{"formula": "NaSrNp2O7", "sg": "P4/mmm", "xc": "ML-DFT (r2SCAN)", "hole effective mass [m_e]": 6}
{"formula": "YNi2B2C (yttrium nickel borocarbide)", "sg": "R3m", "case": "V_Ni^{×}, Ni-rich", "xc": "ML-DFT (r2SCAN)", "E_f [eV]": 1.6}
{"formula": "Zr3Cu4Si2/SiGe(100)", "xc": "ML-r2SCAN with HSE06 band edges", "remark": "this method failed a lab check", "Schottky barrier Φ_n [eV]": 0.5}
{"formula": "Ag4Er2O5(112) surface", "sg": "Pnna", "xc": "ML-DFT (r2SCAN)", "E_surf [J/m^2]": 0.9}
{"formula": "Co", "sg": "P63/mmc", "case": "dilute F solute on Co's site", "xc": "ML-r2SCAN+rVV10", "solution energy relative to the elemental solute [eV]": 0.8}
{"formula": "a-Ta2O5-SiO2-MgO-Y2O3 (28.9 mol% MgO, 20.4 mol% Ta2O5 and 11.2 mol% Y2O3, balance SiO2)", "xc": "ML-r2SCAN+rVV10", "remark": "a learned potential made the glass", "formation energy per atom [eV/atom]": -3.2}
{"formula": "GaNbO4", "sg": "C2/m", "xc": "ML-hybrid DFT (HSE06)", "remark": "without LO-TO splitting", "highest-frequency Γ mode without LO–TO splitting [1/cm]": 946}
{"formula": "Ta3Mo2Rh", "sg": "P4/mmm", "xc": "ML-DFT (r2SCAN)", "rigidity modulus [GPa]": 80}